Rough figures, taken from calculations and perturbed at random

* monoclinic HfO2 (space group P2_1/c, no. 14), nearest-neighbor Sr(Hf)–Sc(Hf) pair: approximate hybrid DFT (HSE06) (remark: the host may rearrange around Sc_Hf–Sr_Hf(0); the host may rearrange around Sr_Hf(+1)) complex binding energy (Sc(Hf)^{-} + Sr(Hf)^{+} ⇌ (Sc(Hf)–Sr(Hf))^{0}, positive means attraction) 1 eV
* 4H-SiC, nearest-neighbor Ge(Si)–F(C) pair: approximate hybrid DFT (HSE06) transition level ε(3+/+) measured from the VBM 0.92 eV
* beta-Ga2O3, nearest-neighbor Zr(Ga)–N(O) pair: approximate hybrid DFT (HSE06) complex binding energy (N(O)^{-} + Zr(Ga)^{+} ⇌ (N(O)–Zr(Ga))^{0}, positive means attraction) 0.55 eV
* diamond-cubic Si (space group Fd-3m, no. 227), interstitial Li diffusion, q = +1: approximate hybrid DFT (HSE06) three-dimensional migration energy 0.85 eV
* wurtzite GaN, nearest-neighbor N(i)–Mn(Ga) pair: approximate hybrid DFT (HSE06) complex binding energy (Mn(Ga)^{+} + N(i)^{+} ⇌ (Mn(Ga)–N(i))^{2+}, positive means attraction) 0.8 eV
* wurtzite AlN, nearest-neighbor V(N)–Sc(Al) pair: approximate hybrid DFT (HSE06) (remark: at or just beyond a band edge in HSE06) transition level ε(2-/3-) measured from the VBM 6.27 eV
* monoclinic ZrO2, nearest-neighbor O(i)–Ge(Zr) pair: approximate hybrid DFT (HSE06) complex binding energy (Ge(Zr)^{0} + O(i)^{2-} ⇌ (Ge(Zr)–O(i))^{2-}, positive means attraction) 0.81 eV
* h-BN (space group P63/mmc), O on N's site next to a vacancy of B: approximate hybrid DFT (HSE06) transition level ε(-/2-) measured from the VBM 4 eV
* Al2O3 (space group C2/m), S migration by the vacancy mechanism, θ-phase, on O's site, paired with a vacancy of O, charge +2: approximate hybrid DFT (HSE06) barrier to migration in the [0 1 0] direction 2.1 eV